Estimated by a model fitted to DFT

Q: What does ML-estimated r²SCAN+rVV10 give for R-3m Bi(01-12) on F-43m ZnSe(110) (remark: this method failed a lab check: work of separation)?
A: The work of separation is 0.28 J/m².

Task: estimate the ML-estimated r²SCAN+rVV10 result for Hf5Al3N(10-10) (P63/mcm) deposited on Fe3Al(100) (Fm-3m).
Answer: work of separation 3.69 J/m²

Task: estimate the ML-estimated r²SCAN+rVV10 result for IrO2(110) (rutile type) with a Re(0001) overlayer (remark: this method has passed no lab check, and failed one on pairs that react).
Answer: work of separation 3.49 J/m²

Task: estimate the ML-estimated r²SCAN+rVV10 result for Pnnm CuSe2(010) on Immm Na2PtO2(001) (remark: this method failed a lab check: work of separation).
Answer: work of separation 0.53 J/m²

Q: What does ML-estimated r²SCAN+rVV10 give for Al-terminated Ta2AlC(0001) (211 MAX type) with a Pt3Sn(111) overlayer (remark: this method has passed no lab check, and failed one on pairs that react)?
A: The work of separation is 3.88 J/m².

Task: estimate the ML-estimated r²SCAN+rVV10 result for BeO(10-10) (P63mc) deposited on TeO3(11-20) (R-3c).
Answer: work of separation 1.39 J/m²

Q: What does ML-estimated r²SCAN+rVV10 give for Bi3Se4(0001) (R-3m) deposited on PtAl(111) (P213)?
A: The work of separation is 1.45 J/m².

Q: What does ML-estimated r²SCAN+rVV10 give for Bi(01-15) (R-3m) deposited on Hf3AlN(021) (Cmcm)?
A: The work of separation is 1.93 J/m².

Q: What does ML-estimated r²SCAN+rVV10 give for Ag(100) (Fm-3m) deposited on KDyS2(0001) (R-3m) (remark: this method failed a lab check: work of separation)?
A: The work of separation is 0.3 J/m².

Task: estimate the ML-estimated r²SCAN+rVV10 result for P4/nmm HfSiS(001) on Im-3m Na(110).
Answer: work of separation 0.75 J/m²

Task: estimate the ML-estimated r²SCAN+rVV10 result for I41/amd Sn(110) on Fm-3m Co2MnSn(110).
Answer: work of separation 2.15 J/m²

Task: estimate the ML-estimated r²SCAN+rVV10 result for P63/mmc Ta2GaC(0001) on R-3m PdCoO2(01-12).
Answer: work of separation 4.06 J/m²